Estimated by a model fitted to DFT

ML-predicted r2SCAN+rVV10 gives Dy(0001) on top of PtAs2(100) (remark: this method failed a lab check: work of separation) a work of separation per unit area of 3.28 J/m².
ML-predicted r2SCAN+rVV10 predicts that Fm-3m Co2FeAl(111) on P-62m CaAgP(10-10) (remark: this method failed a lab check: work of separation) has a work of separation per unit area of 3.26 J/m².
ML-predicted r2SCAN+rVV10 gives Pnma Ni2Ge(100) on P-62m TaN(10-11) a work of separation per unit area of 2.7 J/m².
ML-predicted r2SCAN+rVV10 predicts that Ta(110) on top of WC(10-11) has a work of separation per unit area of 5.53 J/m².
ML-predicted r2SCAN+rVV10 predicts that the rock salt-structured NaF(110)/V(110) interface (remark: this method failed a lab check: a work of adhesion's change between two substrates) has an interface separation energy of 0.81 J/m².
ML-predicted r2SCAN+rVV10 gives CsAgO(110) on top of V2O5(001) a work of separation per unit area of 0.64 J/m².
ML-predicted r2SCAN+rVV10 predicts that Cmcm FeAl6(001) on P42/mnm MgH2(110) (remark: this method failed a lab check: work of separation) has a work of separation per unit area of 0.91 J/m².
ML-predicted r2SCAN+rVV10 predicts that CrB(111) on top of rhombohedral CuAlO2(01-12) (remark: this method failed a lab check: work of separation) has a work of separation per unit area of 1.51 J/m².
ML-predicted r2SCAN+rVV10 predicts that Pm-3m LuPd(100) on Fm-3m CeO2(111) (remark: this method failed a lab check: work of separation) has a work of separation per unit area of 3.08 J/m².
ML-predicted r2SCAN+rVV10 predicts that K(110) on SiC(10−10) (4H structure) (remark: this method failed its lab check) has an interface separation energy of 1.22 J/m².
ML-predicted r2SCAN+rVV10 predicts that YSe(100) on top of KO(010) (remark: this method failed a lab check: work of separation) has a work of separation per unit area of 0.48 J/m².
ML-predicted r2SCAN+rVV10 predicts that SrZrN2(10-14) on top of SrGd2O4(001) has a work of separation per unit area of 1.15 J/m².